| Crystal | Symmetry | System | Theory | Remark | Result |
|---|---|---|---|---|---|
| CrMn2NiN | P4/mmm | - | ML-DFT-r2SCAN | - | mean linear thermal expansion at 300 K 10.4 ppm/K |
| Tl3CeY2S6 | C2/m | - | ML-DFT-r2SCAN | - | bulk modulus 45.8 GPa |
| CaZn2P2(10-11) (P-3m1)/La2O3(01-11) (P-3m1) | - | - | ML-r2SCAN+rVV10 | this method failed a lab check | work of separation 0.91 J/m² |
| 1L antimonene contacted by ZrSiS | - | - | ML-r2SCAN+rVV10 with HSE06 band edges | this method failed a lab check | electron barrier 1.28 eV |
| Cd2HgGeS4 | Pmn2_1, no. 31 | neutral cadmium vacancy defect (v_Cd), Cd-rich chemical potentials | ML-DFT-r2SCAN | - | formation energy 2.48 eV |
| ZnTiO3 | Pc, no. 7 | - | ML-DFT-HSE06 | - | estimated band gap 4.38 eV |
| Li2Sc3CuBi2 | P-1, no. 2 | (011) surface plane | ML-DFT-r2SCAN | - | adsorption energy of O by r2SCAN -3.04 eV |
| Cs2NaOsO6 | Fmm2, no. 42 | neutral oxygen vacancy defect (v_O), O-rich chemical potentials | ML-DFT-r2SCAN | - | formation energy 0.94 eV |
| non-crystalline TiGeTeSe (atomic ratio Ti:Ge:Te:Se = 5:18:64:13) | - | - | ML-r2SCAN with HSE06's shift | a learned potential made the glass; this method failed a lab check | estimated Tauc gap 0.72 eV |
| Ge2H9CO3 | Pnnm, no. 58 | - | ML-DFT-r2SCAN | without LO-TO splitting | highest zone-center phonon frequency 3433 cm⁻¹ |
| MgZn3S4 | P-43m | Nd on Zn's site, in the growth that favours it most | ML-r2SCAN with HSE06 band edges | further charges may be stable | formation energy with Fermi level in mid gap 1.23 eV |
| LaYO3/BiScO3 heterojunction on YInO3(001) | - | - | an ML model of a dielectric-dependent hybrid with spin–orbit coupling | this method failed a lab check | hole barrier from the first layer into the second -0.87 eV |
| ZnAl3GeN5 | Pmn2_1, no. 31 | - | ML-DFT-r2SCAN | - | shear modulus 122 GPa |
| 1L MoSSe (Se side down) contacted by VS2 | - | - | ML-r2SCAN+rVV10 | - | unrelaxed work of separation 0.35 J/m² |
| AgF·4H2O | P2_1/c, no. 14 | - | ML-GW (G0W0 from r2SCAN) | - | estimated band gap 5.96 eV |
| Cu2ZnGeSe2S2 | Pmn2_1, no. 31 | substitutional phosphorus on the sulfur site (P_S), at the chemical potential limit most favorable to the defect | ML-r2SCAN with HSE06 band edges | further charges may be stable | formation energy with Fermi level in mid gap 0.88 eV |
| MgRu2Te5 | P21 | Dy on Ru's site | ML-DFT-HSE06 | further charges may be stable; 4f levels left out | transition level above valence band (0/-1) 0.48 eV |
| CsSm2CuSe4 | Cmcm, no. 63 | - | ML-r2SCAN+rVV10 | - | mean electron effective mass 0.58 electron masses |
| FeZnGa4 | I4/mcm, no. 140 | - | ML-DFT-r2SCAN | - | estimated band gap 0.00 eV |
| non-crystalline GePTeSe (atomic ratio Ge:P:Te:Se = 53:12:15:20) | - | - | ML-DFT-r2SCAN | a learned potential made the glass | static dielectric constant 25.2 |
| InTe | R-3m, no. 166 | substitutional arsenic on the tellurium site (As_Te) | ML-r2SCAN+rVV10 with HSE06 band edges | further charges may be stable | transition level above valence band (0/-1) 0.01 eV |
| La4ZrN4 | C2/m, no. 12 | (11-4) surface plane | ML-r2SCAN+rVV10 | - | surface energy 0.98 J/m² |
| Ca2Al2Hf2O9 | Pbcn, no. 60 | oxygen vacancy defect (v_O) | ML-r2SCAN with HSE06 band edges | further charges may be stable | transition level above valence band (0/-1) 6.13 eV |
| Ba2LaTaO6 | P2_1/c, no. 14 | substitutional holmium on the lanthanum site (Ho_La), at the chemical potential limit most favorable to the defect | ML-r2SCAN with HSE06 band edges | further charges may be stable | formation energy with Fermi level in mid gap 0.08 eV |